{"compound": "amorphous SiC₀.₁₃₆ (mass density 2.161 g cm⁻³)", "method": "ML-r2SCAN+rVV10", "remark": "a learned potential made the glass", "Young's modulus [GPa]": 112}
{"compound": "amorphous Ge-Y-Zr-O (cation ratio Ge:Y:Zr = 50:27:23)", "method": "ML-r2SCAN+rVV10", "remark": "a learned potential made the glass", "Young's modulus [GPa]": 97}
{"compound": "amorphous Sc-Si-O (cation ratio Sc:Si = 65:35)", "method": "ML-r2SCAN+rVV10", "remark": "a learned potential made the glass", "Young's modulus [GPa]": 107}
{"compound": "amorphous La-Ta-Hf-Al-O (cation ratio La:Ta:Hf:Al = 56:26:9:9)", "method": "ML-r2SCAN+rVV10", "remark": "a learned potential made the glass", "Young's modulus [GPa]": 91}
{"compound": "amorphous La-Ba-O (cation ratio La:Ba = 52:48)", "method": "ML-r2SCAN+rVV10", "remark": "a learned potential made the glass", "Young's modulus [GPa]": 49.2}
{"compound": "amorphous cobalt-boron-hydrogen (45 at.% Co, 27 at.% B and 28 at.% H, mass density 1.967 g cm⁻³)", "method": "ML-r2SCAN+rVV10", "remark": "a learned potential made the glass", "Young's modulus [GPa]": 170}
{"compound": "amorphous Si:H (45 at.% H, mass density 2.073 g cm⁻³)", "method": "ML-r2SCAN+rVV10", "remark": "a learned potential made the glass", "Young's modulus [GPa]": 74}
{"compound": "amorphous Zn-Sn-Zr-In-O (cation ratio Zn:Sn:Zr:In = 37:37:13:13)", "method": "ML-r2SCAN+rVV10", "remark": "a learned potential made the glass", "Young's modulus [GPa]": 117}
{"compound": "amorphous In88Y12 oxide", "method": "ML-r2SCAN+rVV10", "remark": "a learned potential made the glass", "Young's modulus [GPa]": 109}
{"compound": "amorphous P-La-Ge-Ga-O (cation ratio P:La:Ge:Ga = 43:24:21:12)", "method": "ML-r2SCAN+rVV10", "remark": "a learned potential made the glass", "Young's modulus [GPa]": 59}
{"compound": "amorphous Si-Li-Ti-O (cation ratio Si:Li:Ti = 62:21:17)", "method": "ML-r2SCAN+rVV10", "remark": "a learned potential made the glass", "Young's modulus [GPa]": 68}
{"compound": "amorphous Co81P9Ti10", "method": "ML-r2SCAN meta-GGA", "remark": "a learned potential made the glass; the modulus is about 15% above a fully relaxed glass's", "Young's modulus [GPa]": 158}
{"compound": "amorphous Bi-Ti-Ge-O (cation ratio Bi:Ti:Ge = 51:40:9)", "method": "ML-r2SCAN+rVV10", "remark": "a learned potential made the glass", "Young's modulus [GPa]": 70}
{"compound": "amorphous silicon-tellurium-selenium (13 at.% Si, 55 at.% Te and 32 at.% Se)", "method": "ML-r2SCAN+rVV10", "remark": "a learned potential made the glass", "Young's modulus [GPa]": 16.0}
{"compound": "amorphous titanium-germanium-selenium (33 at.% Ti, 33 at.% Ge and 34 at.% Se)", "method": "ML-r2SCAN+rVV10", "remark": "a learned potential made the glass", "Young's modulus [GPa]": 65}
{"compound": "amorphous tin-germanium-selenium-sulfur (8 at.% Sn, 26 at.% Ge, 36 at.% Se and 30 at.% S)", "method": "ML-r2SCAN+rVV10", "remark": "a learned potential made the glass", "Young's modulus [GPa]": 17.9}